Neural-network predictions for known or invented materials.

cubic SiGe(110)/cubic PbTiO₃(100); ML-r²SCAN+rVV10 (remark: this method failed a lab check); W_sep: 1.29 J/m²
Td-WTe₂(001)/tetragonal RuIn₃(101); ML-r²SCAN+rVV10 (remark: this method failed a lab check); W_sep: 0.74 J/m²
enargite-type Cu₃PSe₄(010)/orthorhombic Sr₂Sn(100); ML-r²SCAN+rVV10 (remark: this method failed a lab check); W_sep: 1.32 J/m²
A15 Nb₃Au(110)/monoclinic ZrO₂(110); ML-r²SCAN+rVV10 (remark: this method failed a lab check); W_sep: 2.49 J/m²
cubic NaBr(100)/cubic Rb₃AuO(110); ML-r²SCAN+rVV10 (remark: this method failed a lab check); W_sep: 0.25 J/m²
cubic HfC(100)/rock-salt MgO(100), fit 2; ML-r²SCAN+rVV10 (remark: this method failed a lab check); W_sep: 0.78 J/m²
cubic Tm₂O₃(110)/cubic AcH₂(111); ML-r²SCAN+rVV10 (remark: this method failed a lab check); W_sep: 1.37 J/m²
fcc Ni(111)/orthorhombic Ag₃AsS₄(010); ML-r²SCAN+rVV10 (remark: this method failed a lab check); W_sep: 2.10 J/m²
orthorhombic CuTe(001)/hexagonal WC(112̄0); ML-r²SCAN+rVV10 (remark: this method failed a lab check); W_sep: 1.30 J/m²
chalcopyrite CuAlTe₂(103)/cubic Rb₂O(100); ML-r²SCAN+rVV10 (remark: this method failed a lab check); W_sep: 0.46 J/m²
rhombohedral RbLuS₂(0001)/zircon-type HfSiO₄(100); ML-r²SCAN+rVV10 (remark: this method failed a lab check); W_sep: 0.20 J/m²
bcc W(110)/orthorhombic RuSb₂(110); ML-r²SCAN+rVV10 (remark: this method failed a lab check); W_sep: 2.86 J/m²
cubic Pd₃Sn(100)/cubic CsHgF₃(110); ML-r²SCAN+rVV10 (remark: this method failed a lab check); W_sep: 1.31 J/m²
SiO₂(100) (I4̄2d)/orthorhombic SrBi₂Ta₂O₉(100); ML-r²SCAN+rVV10 (remark: this method failed a lab check); W_sep: 2.66 J/m²
cubic KHgF₃(100)/cubic CdS(110); ML-r²SCAN+rVV10 (remark: this method failed a lab check); W_sep: 1.16 J/m²
C15 YRh₂(111)/orthorhombic Sc₂Te₃(001); ML-r²SCAN+rVV10 (remark: this method failed a lab check); W_sep: 1.97 J/m²